Surrogate-model predictions for real and hypothetical materials

Os(0001) on MgWO4(−111) (wolframite structure)
functional: ML-r2SCAN+rVV10 with HSE06 band edges
n-SBH: 1.14 eV

Na(110) on SrMoO4(112) (scheelite structure)
functional: ML-r2SCAN+rVV10 with HSE06 band edges
n-SBH: 0.35 eV